Crystal; Space group; Theory; Birefringence Δn
orthorhombic YMgB3O7; Cmme; ML-r2SCAN; 0.027